Formula & Symmetry & Case & Theory & Remark & Result \\
\hline
Sn(100) in contact with ZnO(10−10) (wurtzite type) & - & - & ML-r²SCAN+rVV10 with HSE06 band edges & - & Schottky barrier Φn -0.17 eV \\
(21-37) RbScO2 surface & R-3m, #166 & from the bulk band edges & ML-r2SCAN meta-GGA & - & ionization potential 3.35 eV \\
Fr2CsSb & P212121, #19 & - & ML-r²SCAN and r²SCAN+rVV10 & - & static dielectric constant 12.9 \\
Li7HgZrTa7O24 & R3, #146 & - & ML-r²SCANh & without LO-TO splitting & highest optical phonon frequency at Γ 933 cm^-1 \\
ScRhO3 & Cmcm, #63 & - & ML-r²SCAN+U & - & effective hole mass 2.55 m_0 \\
Ni(001) in contact with Co-ended CoSi(111) (FeSi type) & - & - & ML-r²SCAN+rVV10 & this method failed a lab check & ideal work of separation 4.22 J/m² \\
Nb4Ru2Si5 & Ibam & - & ML-r2SCAN meta-GGA & - & electron-phonon resistivity at 300 K 125 μΩ-cm \\
Y6WO12 & R-3 & Y migration by the vacancy mechanism, charge: 3, path: the easiest & ML-r²SCAN on a learned potential's paths & - & Em 2.69 eV \\